| formula | space group | theory | result |
|---|---|---|---|
| MgZn2-type Mo2Ni3Si | - | ML-r2SCAN | plasma frequency 2.7 eV |
| rhombohedral SrLaAu6 | #166 | ML-r2SCAN | plasma frequency 4.3 eV |
| orthorhombic NaMgAu | #62 | ML-r2SCAN, from the Fermi surface | mean plasma frequency 5.1 eV |
| monoclinic Sm8Zn2Sn | #12 | ML-r2SCAN | plasma frequency 2.0 eV |
| rhombohedral La4MgRh2Pd | #166 | ML-r2SCAN | plasma frequency 3.6 eV |
| YZr5Au6 | Immm | ML-r2SCAN | plasma frequency 3.6 eV |
| Sc2FeCo16Ge4 | Pbam | ML-r2SCAN | plasma frequency 2.6 eV |
| orthorhombic Bi3SiS6 | #36 | ML-r2SCAN+rVV10 | plasma frequency 2.1 eV |
| Co3B2 | P4/mbm | an ML model of the bands' velocities (r2SCAN, with PBEsol's spin-orbit correction) | plasma energy in r2SCAN 3.4 eV |
| V12Sb3Sn | Pmmm | ML-r2SCAN | plasma frequency 2.0 eV |
| tetragonal ScRhPd2 | #119 | ML-r2SCAN | plasma frequency 4.3 eV |
| Y2CoRu3Ge4 | P-4m2 | ML-r2SCAN | plasma frequency 3.7 eV |